# ML estimates for possibly hypothetical materials (not first-principles results)

Formula	Symmetry	Case	Functional	Surface energy [J/m2]
OGa4Te4Se	R3m	(11-20) surface plane	ML-r2SCAN+rVV10	0.47
P5SbO15	P4/n	(001) surface	ML-r2SCAN+rVV10	0.49
AlGe	F-43m	(110) surface plane	ML-r2SCAN+rVV10	0.83
WTi8Sb2	Immm	(101) surface plane	ML-DFT-r2SCAN	1.70